| compound | theory | remark | Schottky barrier Φn [eV] |
|---|---|---|---|
| Fm-3m Co2FeAl(110) on P42/mnm MgF2(101) | ML-r2SCAN+rVV10 with HSE06 band edges | this method failed a lab check | 3.33 |